Estimates, from a fitted model

# ML-estimated energy of formation [eV/atom]; ML-estimated bulk modulus [GPa]; ML-estimated shear modulus [GPa]; ML-estimated volume per atom [Å^3]; ML-estimated Young's modulus E [gigapascals]
NaSrNdGe3O9, -2.56 89 40 14.15 103
CaCeNiSO7, -2.55 84 41 12.75 108